Crystal, Symmetry, System, Functional, Remark, Result
CaZnSn, "F-43m, no. 216", (111) facet, ML-DFT-r2SCAN, -, specific surface energy 0.80 J/m2
Rb2WCl6, "C2/m, no. 12", "(20-1) facet, from the bulk band edges", ML-DFT-HSE06, -, ionization potential (IP) 5.93 eV
FeTa2N3, "P63/mmc, no. 194", -, ML-DFT-r2SCAN, -, shear modulus 172 GPa
BiPt on amorphous HfO2, -, -, ML-DFT-r2SCAN, a learned potential made the glass, unrelaxed work of separation 0.23 J/m2
AgUS2(AlS3), "Pbcm, no. 57", -, ML-DFT-r2SCAN, -, electronic dielectric constant 8.3
TbTeF, "P213, no. 198", "(110) facet, from the bulk band edges", ML-DFT-r2SCAN, 4f levels left out, ionization potential (IP) 5.83 eV
Nb2RuB2, "P4/mbm, no. 127", (210) facet, ML-DFT-r2SCAN, -, specific surface energy 3.08 J/m2
Zn3CuO4, "Immm, no. 71", -, ML-DFT-r2SCAN, -, "lattice contribution to the thermal conductivity at 300 K (directional average, single isotope per element, r2SCAN + BTE) 11.5 W/(m·K)"
TiFeBiO5, "Pm, no. 6", -, ML-DFT-r2SCAN, without LO-TO splitting, top zone-centre optical mode 774 cm^-1
CaGeVO4, "Pnma, no. 62", absolute temperature 300 K, ML-r2SCAN+U, -, isotopically pure lattice thermal conductivity 9.2 W/(m·K)
hexagonal silicon nitride (10-10) with a trigonal nickel ditelluride (0001) overlayer, -, -, ML-r2SCAN+rVV10 with HSE06 band edges, this method failed a lab check, n-type Schottky barrier height 4.04 eV
KNa2SbSe4, "I-42m, no. 121", -, ML-DFT-HSE06, -, predicted band gap Eg 2.34 eV